Surrogate-model predictions

tetragonal SrTiO3, W_int [+2] by surrogate HSE06 -> energy barrier for diffusion (excluding formation) 2.05 eV
monoclinic ZrO2, Ta_Zr-K_i pair by ML-estimated HSE06 -> association energy for Ta_Zr(0) + K_i(+1) → Ta_Zr–K_i(+1) 0.15 eV
litharge-type SnO, H interstitial beside Si in place of one O atom by ML-HSE06 -> binding energy (positive if they attract) (Fermi level at mid-gap) 0.52 eV
TaC (Fm-3m), vacancy-assisted As on C sites (with V_C), rock-salt by ML-predicted r2SCAN -> activation energy for migration 4.37 eV
monoclinic HfO2, In_Hf-La_Hf pair by ML-HSE06 -> equilibrium binding energy at the conduction band's bottom -0.06 eV
crystalline InGaZnO4, with Ga and Zn ordered in rows, Sr replacing a Ga atom paired with a N interstitial by ML-estimated HSE06 (remark: shallow levels aren't counted) -> position of the -1/-2 level above the VBM 2.73 eV
sinoite (Si2N2O), phosphorus replacing a silicon atom next to interstitial lithium by estimated HSE06 (remark: shallow levels aren't counted) -> transition level below conduction band (+2/0) 3.3 eV
2H-AlN, one La atom in place of a host Al atom and Cr at an interstitial site on neighbouring sites by ML-predicted HSE06 -> equilibrium binding energy at the conduction band's bottom 0.67 eV
GaP, -1 state of Nb substituting Ga and migrating via a Ga vacancy, zinc-blende by ML-r2SCAN -> migration barrier 2.17 eV
bixbyite In2O3, Fe at a site normally held by In paired with an extra Cu atom between lattice sites at nearest-neighbour distance by ML-HSE06 (remark: shallow levels aren't counted) -> thermodynamic +2/+1 level above the valence band 1.43 eV
θ-Al2O3, N on the O sublattice and one Nb atom in place of a host Al atom on neighbouring sites by ML-HSE06 -> binding energy (positive if they attract) (N_O(+1) + Nb_Al(+2) → N_O–Nb_Al(+3)) -1.01 eV
monoclinic Ga2O3, complex of N on the O sublattice and Mn at an interstitial site at nearest-neighbour separation by surrogate HSE06 -> defect-pair binding energy for N_O(+1) + Mn_i(+3) → N_O–Mn_i(+4) -0.34 eV
Hf0.5Zr0.5O2 in hafnia's polar orthorhombic form, with Hf and Zr in alternate (001) planes, diffusing Fe interstitials, q = +3 by ML-HSE06 -> diffusion barrier 2.48 eV
zinc-blende AlAs, C_Al-Ge_Al pair by ML-HSE06 -> binding energy (attraction positive) for C_Al(+1) + Ge_Al(+1) → C_Al–Ge_Al(+2) -0.27 eV
beta-Si3N4, Sb on the Si sublattice and one Si atom in place of a host N atom on neighbouring sites by ML-HSE06 (remark: shallow levels aren't counted) -> transition level above valence band (+4/+3) 0.21 eV
low quartz (SiO2), B atom occupying a Si site beside an As_Si substitution by ML-predicted HSE06 -> binding energy (positive if they attract) (As_Si(+1) + B_Si(-1) → As_Si–B_Si(0)) 1.44 eV
rhombohedral LaAlO3 (R-3c), Ti at a site normally held by Al immediately neighbouring the As-on-O substitution by ML-HSE06 -> binding energy (positive if they attract) (As_O(+5) + Ti_Al(+1) → As_O–Ti_Al(+6)) -0.55 eV
wurtzite GaN (P63mc), Y on the Ga site beside Al at a Ga site by ML-predicted HSE06 -> association energy for Al_Ga(0) + Y_Ga(0) → Al_Ga–Y_Ga(0) 0.03 eV
germanium (Ge), defect pair of interstitial K and interstitial vanadium by ML-predicted HSE06 -> binding energy (positive if they attract) (K_i(+1) + vanadium_i(+1) → K_i–vanadium_i(+2)) 0.07 eV
silicon, C_Si–V_Si complex [-2] by ML-predicted r2SCAN -> hopping barrier for long-range diffusion 2.5 eV
YOF (R-3m), interstitially diffusing Mn with charge +2, rhombohedral by ML-estimated HSE06 -> activation energy for migration 2.16 eV
C (Fd-3m), diffusing Ti interstitials in the +2 charge state, diamond-cubic by ML-estimated HSE06 -> migration barrier 2.33 eV
h-BN (P63/mmc), As on the B sublattice with one S atom in place of a host N atom as its nearest neighbour by ML-HSE06 (remark: shallow levels aren't counted) -> transition level above valence band (+1/-1) 3.89 eV
bixbyite Sc2O3, P_Sc substitution paired with interstitial H by ML-HSE06 -> defect-pair binding energy for P_Sc(-2) + H_i(-1) → P_Sc–H_i(-3) 1 eV
ZrSiO4 (I41/amd), Nb on Si's site next to interstitial Si by ML-predicted HSE06 -> binding energy (positive if they attract) (Nb_Si(-1) + Si_i(-1) → Nb_Si–Si_i(-2)) 1.72 eV
InP (F-43m), Zr in interstitial configuration with charge +2, zinc-blende by estimated r2SCAN -> hopping barrier for long-range diffusion 1.49 eV
HfSiO4 (I41/amd), Na on Hf's site next to Zn on Hf's site by ML-HSE06 -> binding energy (positive if they attract) (Fermi level at mid-gap) -1.75 eV
zinc-blende ZnTe, La interstitial in charge state +3 by estimated r2SCAN -> migration energy 1.26 eV
4H-SiC, Sc occupying one C site next to a single F interstitial by estimated HSE06 -> binding energy (positive if they attract) (between neutral defects) 3.03 eV
wurtzite ZnO (P63mc), nearest-neighbor pair of silicon replacing a zinc atom and a C_O substitution by estimated HSE06 -> complex binding energy for total charge +1 1.72 eV
wurtzite BeO, single Cd atom replacing Be and a single Fe interstitial on neighbouring sites by ML-HSE06 -> binding energy with the Fermi level at mid-gap 0.36 eV
2H-WSe2 (P63/mmc), complex of a Cl interstitial and a Co interstitial by ML-predicted HSE06 -> binding energy (positive if they attract) (Cl_i(+1) + Co_i(+1) → Cl_i–Co_i(+2)) -0.14 eV